Within ML-r2SCAN+rVV10, Ni3Sn4(100) on a Hf3AlN(001) substrate (remark: this method failed a lab check) is found to have a work of separation of 3.42 J/m². Within ML-r2SCAN+rVV10, Al4SiC4(10-10) on a KTbS2(10-14) substrate (remark: this method failed a lab check) is found to have a work of separation of 1.10 J/m². Cu3Au(111) on a Sb2Te3(0001) substrate was studied in ML-r2SCAN+rVV10 (remark: this method failed a lab check), where its work of separation equals 0.94 J/m². MgO(100) on a Zr2InN(0001) substrate was studied in ML-r2SCAN+rVV10 (remark: this method failed a lab check), where its work of separation equals 1.20 J/m². Within ML-r2SCAN+rVV10, V5Si3(110) on a TiO2(101) (I41/amd) substrate (remark: this method failed a lab check) is found to have a work of separation of 2.23 J/m². PbTe(110) on a WSe2(0001) substrate was studied in ML-r2SCAN+rVV10 (remark: this method failed a lab check), where its work of separation equals 0.29 J/m². Ta3N5(110) on a NiBr2(0001) substrate was studied in ML-r2SCAN+rVV10 (remark: this method failed a lab check), where its work of separation equals 0.36 J/m². Within ML-r2SCAN+rVV10, Sc2C(0001) on a BaAu2O4(110) substrate (remark: this method failed a lab check) is found to have a work of separation of 5.98 J/m². Within ML-r2SCAN+rVV10, I41/amd CaCrO4(110) on I4/mcm AgAuF4(101) (remark: this method failed a lab check) is found to have a work of separation of 0.75 J/m². Within ML-r2SCAN+rVV10, PrCd(110) on an YCuO2(10-10) substrate (remark: this method failed a lab check) is found to have a work of separation of 1.42 J/m². Within ML-r2SCAN+rVV10, Fm-3m ThN(100) on R-3c Al2O3(0001) (remark: this method failed a lab check) is found to have a work of separation of 1.86 J/m². Within ML-r2SCAN+rVV10, Se(10-10) on a LaInO3(100) substrate (remark: this method failed a lab check) is found to have a work of separation of 0.48 J/m². ZrN(100) on a Si(100) substrate, fit 2 was studied in ML-r2SCAN+rVV10 (remark: this method failed a lab check), where its work of separation equals 1.84 J/m². I41md NbAs(103) on Cm AlGa3N4(010) [wurtzite (11-20)] was studied in ML-r2SCAN+rVV10 (remark: this method failed a lab check), where its work of separation equals 1.15 J/m². Within ML-r2SCAN+rVV10, R-3m TlBiTe2(10-14) on P-4m2 AlInP2(100) [zincblende (110)] (remark: this method failed a lab check) is found to have a work of separation of 0.63 J/m². RbF(100) on a cubic GeTe(110) substrate was studied in ML-r2SCAN+rVV10 (remark: this method failed a lab check), where its work of separation equals 0.18 J/m². Sb(0001) on a B6O(10-11) substrate was studied in ML-r2SCAN+rVV10 (remark: this method failed a lab check), where its work of separation equals 1.59 J/m². RuO2(100) on a TiO2(100) (P42/mnm) substrate was studied in ML-r2SCAN+rVV10 (remark: this method failed a lab check), where its work of separation equals 2.50 J/m². Within ML-r2SCAN+rVV10, Cu3NbS4(100) on an IrF3(0001) substrate (remark: this method failed a lab check) is found to have a work of separation of 1.63 J/m². Within ML-r2SCAN+rVV10, rock-salt NbN(100) on a tetragonal PbTiO3(100) substrate (remark: this method failed a lab check) is found to have a work of separation of 1.92 J/m². Pnma SrRuO3(100) on Fm-3m VH2(111) was studied in ML-r2SCAN+rVV10 (remark: this method failed a lab check), where its work of separation equals 2.13 J/m². GeAsSe(001) on a WS2(0001) substrate was studied in ML-r2SCAN+rVV10 (remark: this method failed a lab check), where its work of separation equals 0.25 J/m². PdCoO2(01-12) on a TiO2(112) (I41/amd) substrate was studied in ML-r2SCAN+rVV10 (remark: this method failed a lab check), where its work of separation equals 1.09 J/m². Within ML-r2SCAN+rVV10, TlInS2(0001) on a monoclinic HfZrO4(001) [ferroelectric hafnia (100)] substrate (remark: this method failed a lab check) is found to have a work of separation of 0.24 J/m². Au(111) on a RbCaF3(100) substrate was studied in ML-r2SCAN+rVV10 (remark: this method failed a lab check), where its work of separation equals 0.46 J/m². P6/mmm TaB2(10-11) on Fdd2 Au2O3(110) was studied in ML-r2SCAN+rVV10 (remark: this method failed a lab check), where its work of separation equals 4.92 J/m². PtCoO2(0001) on a CaCO3(0001) substrate was studied in ML-r2SCAN+rVV10 (remark: this method failed a lab check), where its work of separation equals 1.80 J/m². Within ML-r2SCAN+rVV10, Fd-3m MgAl2O4(100) on I-42d AgAlTe2(101) (remark: this method failed a lab check) is found to have a work of separation of 1.40 J/m². Within ML-r2SCAN+rVV10, NiSi3P4(102) on an AlN(11-20) substrate (remark: this method failed a lab check) is found to have a work of separation of 1.68 J/m². Within ML-r2SCAN+rVV10, R-3m CdCN2(11-20) on Fd-3m Si(110) (remark: this method failed a lab check) is found to have a work of separation of 1.74 J/m². PtCoO2(0001) on a Ta(110) substrate was studied in ML-r2SCAN+rVV10 (remark: this method failed a lab check), where its work of separation equals 6.96 J/m². Within ML-r2SCAN+rVV10, hexagonal BN(0001) on a SiS2(100) substrate (remark: this method failed a lab check) is found to have a work of separation of 0.22 J/m².